Machine-learning estimates, not calculations

formula & space group & system & functional & remark & result \\
\hline
wurtzite aluminum nitride & - & N$_{i}$-Ni$_{i}$ associate & ML-estimated hybrid DFT (HSE06) & - & pairing energy ((N$_{i}$–Ni$_{i}$)$^{+}$ formed from N$_{i}^{0}$ + Ni$_{i}^{+}$, > 0 is attractive) 1.3 eV \\
ferroelectric orthorhombic hafnium oxide & - & W$_{Hf}$-Ni$_{i}$ associate & ML-estimated hybrid DFT (HSE06) & - & pairing energy ((W$_{Hf}$–Ni$_{i}$)$^{6-}$ formed from W$_{Hf}^{4-}$ + Ni$_{i}^{2-}$, > 0 is attractive) 0.6 eV \\
4H-silicon carbide & - & C$_{Si}$-Li$_{Si}$ associate & ML-hybrid DFT (HSE06) & - & pairing energy ((C$_{Si}$–Li$_{Si}$)$^{+}$ formed from C$_{Si}^{0}$ + Li$_{Si}^{+}$, > 0 is attractive) 0.74 eV \\
alpha-Al2O3 & R-3c & P on O's site next to Te on O's site & ML-hybrid DFT (HSE06) & - & pairing energy (E$_{F}$ at the VBM, > 0 is attractive) -2.17 eV \\
alpha-quartz silica & - & P$_{O}$-Va$_{Si}$ associate & estimated hybrid DFT (HSE06) & - & pairing energy ((P$_{O}$–Va$_{Si}$)$^{3-}$ formed from P$_{O}^{-}$ + Va$_{Si}^{2-}$, > 0 is attractive) 4.14 eV \\
HfZrO4 & Pc & Ga on Zr's site next to Sc on Hf's site, an ordered alloy & ML-estimated hybrid DFT (HSE06) & shallow levels aren't counted & E(2−/4−) - E$_{VBM}$ 5.47 eV \\
wurtzite gallium nitride & P6$_{3}$mc & C$_{Ga}$-N$_{Ga}$ associate & ML-hybrid DFT (HSE06) & - & pairing energy ((C$_{Ga}$–N$_{Ga}$)$^{+}$ formed from C$_{Ga}^{+}$ + N$_{Ga}^{0}$, > 0 is attractive) 1.66 eV \\
cubic diamond (carbon) & - & Be$_{C}$-Ga$_{C}$ associate & ML-estimated hybrid DFT (HSE06) & shallow levels aren't counted & E(−/2−) - E$_{VBM}$ 4.91 eV \\
β-silicon nitride & - & gallium interstitial migration, charge state -1 & estimated DFT (r2SCAN) & - & migration barrier 0.21 eV \\
bromellite (beryllium oxide) & - & Te$_{O}$-C$_{i}$ associate & ML-hybrid DFT (HSE06) & - & pairing energy (E$_{F}$ at the CBM, > 0 is attractive) 0.18 eV \\
anatase titanium dioxide & - & Ga$_{Ti}$-N$_{i}$ associate & ML-estimated hybrid DFT (HSE06) & shallow levels aren't counted & E(4+/2+) - E$_{VBM}$ 1.72 eV \\